Note: every value here is a machine-learned estimate of the named method's result; none was calculated or measured. Some random noise has been added.

The interfacial dopant segregation energy for the Li_i defect at the CoSi (FeSi type)/Ge(111) interface (remark: an idealized interface), according to surrogate DFT (r2SCAN), is -0.33 eV.
The table lists the surrogate hybrid DFT (HSE06) overall binding energy for a single B3BiV defect in diamond cubic Si (Fd-3m) (remark: all defects neutral) as 4.39 eV.
Checked the surrogate DFT (r2SCAN) relaxed separation work (lower of the values for leaving the impurity on the film or on the substrate) for the Ag(111)/MgAl2O4(001) junction incorporating Zr at a coverage of 0.65 ML (remark: not checked against measurements) and got 1.2 J/m^2.
Applied to the Pd(111)/β-silicon nitride-structured Si3N4(10-10) interface with B at 0.86 monolayer coverage (remark: not checked against measurements), surrogate DFT (r2SCAN) gives the film-substrate work of separation (including relaxation, with the impurity remaining on the surface where it is more stable) as 2.4 J/m^2.
Based on surrogate r2SCAN+rVV10, the work of separation after relaxation for the Au(001)/TiSi(110) junction incorporating 10.8 atoms of S per square nanometre (remark: this method has passed no lab check, and failed one on pairs that react) is estimated at about 0.7 J/m^2.
According to surrogate hybrid DFT (HSE06), the complex binding energy for neutral pair from neutral constituents (> 0 is attractive) for the complex formed by germanium replacing zinc and zirconium at an interstitial site in ZnSe equals 2.4 eV.
Surrogate DFT (r2SCAN) predicts the segregation energy (energy change on moving the dopant from inside the semiconductor to its most stable interface site) for P occupying one Si site at the boundary between Si(100) and a film of PdGe (remark: an idealized interface) to be -0.56 eV.
Based on surrogate DFT (r2SCAN), the segregation energy (minimum dopant energy over interface sites minus its energy within the semiconductor) for the Pd/Si(110) heterointerface hosting interstitial Au (remark: an idealized interface) is estimated at -3.4 eV.
Going by surrogate hybrid DFT (HSE06), the binding energy Eb (neutral defects, positive means attraction) for Sr on Si's site next to interstitial Al in diamond cubic Si (Fd-3m) should be 3.00 eV.
Within surrogate DFT (r2SCAN), the segregation energy for interstitial W at the interface between Zr5Ge3 and Si(111) (remark: an idealized interface) comes to about -3.4 eV.
Surrogate DFT (r2SCAN) puts the relaxed interfacial work of separation for the Au(111)-on-Nb2O5(111) interface carrying a sheet density of 5.0e14 O atoms per cm² (remark: not checked against measurements) at about 0.4 J/m^2.
Within surrogate DFT (r2SCAN), the interface segregation energy (referenced to the dopant inside the semiconductor, negative if the best interface site attracts it) for Zn substituting for Si at the Si(111) face beneath a layer of Ni2B (remark: an idealized interface) comes to -1.41 eV.
The surrogate DFT (r2SCAN) dopant segregation energy (positive if the dopant prefers the semiconductor interior to every interface site) for Ga substituting for Si at the interface between W and Si(110) (remark: an idealized interface) is about -0.4 eV.
If surrogate hybrid DFT (HSE06) is used for one N atom in place of a host Se atom and P on the Se sublattice side by side in 1L MoSe2, the resulting binding energy (neutral pair relative to its separate neutral parts, positive if bound) is about 1.3 eV.
The surrogate DFT (r2SCAN) value of the segregation energy per atom (most stable interface position minus a position inside the semiconductor) for a single In atom replacing Si at the interface of Si(100) with an overlayer of V3Ge (remark: an idealized interface) is -1.30 eV.
Next is B on Ge's site next to Br on Ge's site in zinc-blende SiGe (F-43m, an ordered alloy), where surrogate hybrid DFT (HSE06) puts the binding energy of the complex (> 0 is attractive) for neutral defects at 1.24 eV.
The Eb for neutral defects (positive means attraction) that surrogate hybrid DFT (HSE06) assigns to the Zr_i–Sn_Zn center in OZn is about -0.5 eV.
